Neural-network predictions for real and hypothetical materials

ML-r²SCAN run on CaRhPF (P4/nmm, No. 129) finished: rms band velocity at the Fermi level = 4.5 ×10⁵ m/s
ML-r²SCAN run on Ba3In9Si2Ru (P4/mmm) finished: rms band velocity at the Fermi level = 4.5 ×10⁵ m/s
ML-r²SCAN run on Sr2GeSb3Pd4Pt3 (P3m1, No. 156) finished: rms band velocity at the Fermi level = 5.8 ×10⁵ m/s
ML-r²SCAN run on Sr2Ca8Y3In4 (P4/mmm, No. 123) finished: rms band velocity at the Fermi level = 2.5 ×10⁵ m/s
ML-r²SCAN run on Mg8Mn4Bi2SbO (Pbam, No. 55) finished: rms band velocity at the Fermi level = 3.7 ×10⁵ m/s
ML-r²SCAN run on Hf2ZrNb (P4/mmm, No. 123) finished: rms band velocity at the Fermi level = 4.1 ×10⁵ m/s
ML-r²SCAN run on Sc6Co5Al (Immm, No. 71) finished: rms band velocity at the Fermi level = 4.0 ×10⁵ m/s
ML-r²SCAN run on SmNiP (P63/mmc) finished: rms band velocity at the Fermi level = 3.7 ×10⁵ m/s